Machine-learned estimates follow: all values approximate what the named method would give, and none is a calculation or measurement. Some random noise has been added.

The entry for the Ni(111)/tetragonal zirconia-type ZrO$_{2}$(101) junction incorporating N at an areal density of 6.6 nm^-2 (remark: this method failed a lab check: a work of adhesion's change between two substrates) records the ML-estimated r2SCAN+rVV10 relaxed adhesion energy (work per area to split the interface, minimized over which surface keeps the impurity) as 0.74 J/m².
When Pt(001) deposited over 9.2 Mn atoms per square nanometre on Re-terminated ReB$_{2}$(0001) (remark: this method has passed no lab check, and failed one on pairs that react) is treated with ML-estimated r2SCAN+rVV10, the relaxed film-substrate work of separation is about 5.9 J/m².
Turning to TiN(001) deposited over Cl impurities at 1.1e15 cm⁻² on baddeleyite-type ZrO$_{2}$($\bar{1}$11) (remark: this method failed a lab check: a work of adhesion's change between two substrates), the ML-estimated r2SCAN+rVV10 work of separation (relaxed separated slabs minus the joined interface, per unit area, with the impurity on its preferred side) amounts to about 0.4 J/m².
With ML-estimated r2SCAN+rVV10, the relaxed separation work (lower of the values for leaving the impurity on the film or on the substrate) for an overlayer of Pd(001) on NbN(001) with Cl at an areal density of 6.2 nm^-2 at the buried interface (remark: this method has passed no lab check, and failed one on pairs that react) is 0.8 J/m².
The table lists the ML-estimated r²SCAN work of adhesion (energy per area to part the interface into relaxed surfaces, leaving the impurity where the energy is lower) for Ta(110) deposited over B at an areal density of 10.9 nm^-2 on polar orthorhombic hafnia-type HfO$_{2}$(110) (remark: not checked against measurements) as 1.3 J/m².
Here the film-substrate work of separation (including relaxation, with the impurity remaining on the surface where it is more stable) for TaB(111) coated with CuAu(101), with C at 0.88 monolayer coverage at the boundary (remark: this method has passed no lab check, and failed one on pairs that react) is given by ML-estimated r2SCAN+rVV10 as about 1.6 J/m².
For the work of separation (relaxed separated slabs minus the joined interface, per unit area, with the impurity on its preferred side) of In(101) in contact with TiSi(210) across an interface containing N at a dose of 6.9e14 cm^-2 (remark: not checked against measurements), ML-estimated r²SCAN yields about 0.8 J/m².
The table lists the ML-estimated r²SCAN impurity-modified work of separation for Au(001) in contact with ReB$_{2}$(10$\bar{1}$0) across an interface containing 6.2e14 Cl atoms per square centimetre (remark: not checked against measurements) as 0.0 J/m².
Based on ML-estimated r²SCAN, the relaxed work of separation for the Rh(111)/LiGaO$_{2}$(010) junction incorporating C impurities at 1.4e15 cm⁻² (remark: not checked against measurements) is estimated at 0.7 J/m².
Method: ML-estimated r2SCAN+rVV10; property: work of separation; structure: W(110) on TaN-terminated Ta$_{2}$N(10$\bar{1}$1) with O at a dose of 1.1e15 cm^-2 trapped beneath the film (remark: this method has passed no lab check, and failed one on pairs that react); value: 2.17 J/m².
If you need the interfacial work of separation for Cr(110) bonded to SrF$_{2}$(111) with a sheet density of 1.2e15 S atoms per cm² in between (remark: this method failed a lab check: a work of adhesion's change between two substrates), ML-estimated r2SCAN+rVV10 gives 0.5 J/m².
Q: What is the ML-estimated r2SCAN+rVV10 relaxed separation energy per unit area for the interface between Ir(001) and Li$_{2}$CO$_{3}$(001) containing Si at 6.8 atoms per nm² (remark: this method failed a lab check: a work of adhesion's change between two substrates)? A: 0.1 J/m².
Property: work of adhesion (energy per area to part the interface into relaxed surfaces, leaving the impurity where the energy is lower); system: Pb(001) on RhSi(110) with P at an areal density of 3.2 nm^-2 where the two meet (remark: this method has passed no lab check, and failed one on pairs that react); ML-estimated r2SCAN+rVV10 value: 0.8 J/m².
The work of adhesion (energy per area to part the interface into relaxed surfaces, leaving the impurity where the energy is lower) obtained with ML-estimated r²SCAN for the Au(111)/PdSi(111) junction incorporating Cr at 13.5 atoms per nm² (remark: not checked against measurements) is 2.6 J/m².
Within the ML-estimated r2SCAN+rVV10 approximation, the interfacial work of separation (both surfaces relaxed, impurity retained by the one that binds it more strongly) for a film of Au(111) on Ti-terminated Ti$_{2}$SC(0001) with 8.1 C atoms per square nanometre at the interface (remark: this method has passed no lab check, and failed one on pairs that react) takes the value 1.4 J/m².
For a system consisting of the interface between Ag(111) and rock salt-type TaN(001) containing 12.3 C atoms per square nanometre (remark: this method has passed no lab check, and failed one on pairs that react), the ML-estimated r2SCAN+rVV10 relaxed work of adhesion is about 1.93 J/m².
The ML-estimated r²SCAN interfacial work of separation (both surfaces relaxed, impurity retained by the one that binds it more strongly) for a layer of Mg(0001) on a substrate of B-terminated MgB$_{2}$(0001) with 8.8 atoms/nm² of Mn sandwiched between them (remark: not checked against measurements) is 2.86 J/m².
